Estimated by a model fitted to DFT

Within surrogate r2SCAN, W migration by the interstitial mechanism in SiC (F-43m) (3C, charge 0) is found to have a migration barrier of 2.13 eV. Vacancy-mediated N diffusion on the O sublattice in monoclinic HfO2 (P21/c) (1+ charge state) was studied in surrogate r2SCAN, where its migration barrier equals 2.3 eV. Within ML-estimated HSE06, a complex of Li on the Ga site and Sn on the Ga site (Li(Ga)–Sn(Ga)) in GaN is found to have a binding energy of the complex (Fermi energy at the conduction band edge, isolated defects minus complex) of 1.01 eV.